- PtSn4 on CdSe(000-1): ML-DFT (r2SCAN) interfacial energy 0.47 J/m^2
- BeCu/GaSb(110) Schottky junction: ML-DFT (r2SCAN) interfacial energy 1.19 J/m^2
- Pt2Ge/AlP(001) Schottky junction: ML-DFT (r2SCAN) interfacial energy 0.19 J/m^2
- Ir2Si/CdTe(110) Schottky junction: ML-DFT (r2SCAN) interfacial energy 1.21 J/m^2
- ScIr on Si(001), with segregated Pt: ML-DFT (r2SCAN) interfacial energy 0.21 J/m^2
- Ti/4H-SiC(0001) Schottky junction: ML-DFT (r2SCAN) interfacial energy -1.55 J/m^2
- Sn/ZnS(110) Schottky junction: ML-DFT (r2SCAN) interfacial energy 0.56 J/m^2
- TaB/InAs(110) Schottky junction: ML-DFT (r2SCAN) interfacial energy 1.92 J/m^2
- Ti3SiC2/InAlAs2(110) Schottky junction: ML-DFT (r2SCAN) interfacial energy -0.55 J/m^2
- Ti3Ir on AlGaSb2(001): ML-DFT (r2SCAN) interfacial energy 0.42 J/m^2
- PdGa5/β-Ga2O3(010) Schottky junction: ML-DFT (r2SCAN) interfacial energy 0.95 J/m^2
- Er/3C-SiC(100) Schottky junction: ML-DFT (r2SCAN) interfacial energy 0.81 J/m^2